- ZrNb2C3 (C2/m): ML-r2SCAN formation energy -0.78 eV per atom
- CsGa (No. 221): ML-r²SCANh estimated bandgap 0.86 eV
- CoGa3(BO3)4 (No. 2), (1 0 -1) surface: ML-r2SCAN ionization potential 7.25 eV
- TaPtAgPd (No. 47): ML-r2SCAN bulk modulus B0 206 GPa
- Hf2SiN4 (No. 29): ML-r²SCAN+rVV10 hole effective mass 1.14 m_0
- orthorhombic V2C (110) on top of cubic ZnS (100), coincidence cell 2: ML-r²SCAN+rVV10 (remark: this method failed a lab check) work of interfacial separation 3.31 J m-2
- HfGeSe4 (No. 36): ML-r²SCAN+rVV10 electron effective mass m* 0.51 m_0
- YbTi (No. 123), (0 0 1) surface: ML-r2SCAN E_vac − EF 2.80 eV
- amorphous ZrO2 covered by largely disordered Zr, with 7 O/nm² at the interface: ML-r2SCAN (remark: a learned potential made the glass) rigid work of separation 3.38 J m-2
- C3(SbO6)(BO3) (No. 173): ML-r2SCAN (remark: without LO-TO splitting) maximum zone-center phonon frequency (no LO-TO splitting) 1846 1/cm
- C4H9N3O6 (P1): ML-r²SCAN, quasi-harmonic to first order αV/3 at 300 K (r2SCAN) 21.3 ppm/K
- LiLaH2O (No. 62), temp. 300 K: ML-r2SCAN isotope-pure lattice thermal conductivity (LTC) 4.9 W/mK
- LaCrO3 (No. 63), Mg substituting for La: ML-DD-RSH-CAM (remark: further charges may be stable) acceptor ionization energy (0/-1) 1.37 eV
- amorphous Si46Al35Y19 oxide: ML-r²SCAN+rVV10 (remark: a learned potential made the glass) per-atom formation energy -3.22 eV per atom
- Li8In3 (No. 139), pair of Li_In and In_Li antisite defects, charge: 0: ML-r2SCAN energy cost of swapping two nearby atoms 0.59 eV
- ordered Ge0.75Si0.25 (No. 51), (0 0 1) surface, from the bulk band edges: ML-HSE06 ionization potential 4.77 eV
- PtSi on H-terminated diamond(001): ML-r2SCAN interfacial energy γ 1.49 J m-2
- tetragonal WSi2 (001) on top of orthorhombic NbB (010): ML-r²SCAN+rVV10 (remark: this method failed a lab check) work of interfacial separation 5.08 J m-2
- AgCuCdSiSe4 (No. 82), Al substituting for Si, at the allowed chemical potentials that minimize its formation energy: ML-r²SCAN with HSE06 band edges (remark: further charges may be stable) midgap formation energy 0.39 eV
- amorphous Hf2P2O7/GaAs interface: ML-r²SCAN with hybrid band edges (remark: a learned potential made the glass; this method failed a lab check) ΔEc (insulator relative to the semiconductor) 3.05 eV
- Ba2Bi2O5 (No. 14): ML-r2SCAN low-frequency dielectric constant 34.3
- Pb2H3CPO3Cl2 (No. 2), (0 0 1) surface, from the bulk band edges: ML-HSE06 ionization potential 7.48 eV
- Sr0.5Pb0.5HfO3/AgTaO3 on KNbO3(001): an ML model of a dielectric-dependent hybrid + spin-orbit coupling (remark: this method failed a lab check) VBO (first layer − the second layer) 0.29 eV
- I4/mmm In(101) on Cmcm ZrSi2(001): ML-r²SCAN+rVV10 (remark: this method failed a lab check) work of interfacial separation 1.46 J m-2